Surrogate-model predictions

Fd-3m YPt2(110) on Fm-3m Rh(110) | estimated r2SCAN+rVV10 | ideal work of separation: 4.64 J m⁻²